Li9Mn3Fe5O20 (C2, #5)
functional: ML-r2SCAN+U and HSE06
high-frequency polarizability α∞: 46.7 Å³ per formula unit